At the ML-r²SCAN+rVV10 level, Ba₅SnBi₂ in Pnma shows an enthalpy of formation of -1.05 eV/atom.
According to ML-DFT (r2SCAN), Ca₂Ag₃Sn in Fmmm has an intrinsic resistivity at 300 K of 27.9 μΩ·cm.
According to ML-DFT-PBEsol, a neutral Pd vacancy in ZnPd2Ag in I4/mmm (Pd-rich) has a formation energy E_f of 1.28 eV.
At the ML-DFT (r2SCAN) level, a neutral Ge monovacancy (V_Ge) in La₃Ni₂Zn₂Ge₄ in Immm (Ge-rich chemical potentials) shows a formation energy E_f of 2.40 eV.
According to ML-r²SCAN+rVV10, Fm-3m GeTe(100) on F-43m ScNiSb(110) (remark: this method failed a lab check) has an ideal work of separation of 1.44 J m-2.
According to ML-DFT (r2SCAN), glassy Ge–Te–Se (40 at.% Ge, 47 at.% Te and 13 at.% Se) (remark: a learned potential made the glass) has a static relative permittivity of 24.5.
At the ML model of a learned potential level, amorphous As90Al10 oxide shows a mass density of 3.43 g/cc.
According to an ML model of a dielectric-dependent hybrid with spin–orbit coupling, PbTiO3/K0.5Na0.5NbO3 on BaTiO3(001) (remark: this method failed a lab check) has a CBO (K₀.₅Na₀.₅NbO₃ relative to PbTiO₃) of -0.40 eV.
According to ML-DFT (r2SCAN), crystalline TaZrN2 on amorphous HfSiO4 with 4.5 O/nm² between them (remark: a learned potential made the glass; this method failed a lab check) has an effective work function (EWF) of 4.64 eV.
At the ML-DFT (r2SCAN) level, Ti₅MoRu₄ in P4/mmm shows an enthalpy of formation of -0.68 eV/atom.
According to ML-DFT (r2SCAN), largely disordered TcV on amorphous ZrO2 (remark: a learned potential made the glass) has a W_sep (unrelaxed) of 3.35 J m-2.
According to ML-r²SCAN+rVV10 with HSE06 band edges, Au(100) on a GeS(100) substrate (remark: this method failed a lab check) has an n-type barrier height of 0.90 eV.
According to ML-r²SCAN+rVV10, glassy antimony-tellurium-selenium (30 at.% Sb, 40 at.% Te and 30 at.% Se) (remark: a learned potential made the glass) has an E of 20.2 GPa.
According to ML-r²SCAN+rVV10, glassy Si₀.₅Mg₀.₃₇P₀.₁Ge₀.₀₃Ox (remark: a learned potential made the glass) has a mass density of 2.69 g/cc.
At the ML-r²SCAN+rVV10 level, NaAlO₂ in R-3m shows a shear elastic modulus of 112 GPa.
According to ML-r²SCAN+rVV10 with HSE06 band edges, Pb(111)/rock salt-structured LiF(001) has an n-type barrier height of 6.00 eV.
According to ML-r²SCAN with HSE06's shift, glassy Ag–In–Te (23 at.% Ag, 4 at.% In and 73 at.% Te) (remark: a learned potential made the glass; this method failed a lab check) has a predicted optical band gap (Tauc) of 0.39 eV.
At the ML model of the study of adsorption in HSE06 (starting from r²SCAN's structures) level, a (011)-oriented surface of Ti₂Al₁₇ in C222 shows an Ead of H using HSE06 of -0.36 eV.
According to ML-DFT (r2SCAN), a neutral C monovacancy (V_C) in MAX-phase Hf₂GeC (C-rich chemical potentials) has a formation energy E_f of 3.45 eV.
At the ML-r²SCAN+rVV10 level, a (01-1)-oriented surface of Be₄AlGa₇S₁₆ in P-1 shows a surface energy per unit area of 0.65 J m-2.
According to ML-DFT-PBEsol, Fe₂Ni₄Te₉ in P-4m2 has an intrinsic resistivity at 300 K of 58 μΩ·cm.
At the ML-r²SCAN+rVV10 level, SrAg₂SnSe₄ in Ama2 shows a hole effective mass of 0.66 mₑ.
According to ML-DFT (r2SCAN), LiAcP₂S₆ in C2/c has a hole effective mass of 2.03 mₑ.
According to ML-DFT (r2SCAN), BaGdCuO₂(BO₃) in P1 has a high-frequency dielectric constant ε∞ (r2SCAN) of 4.48.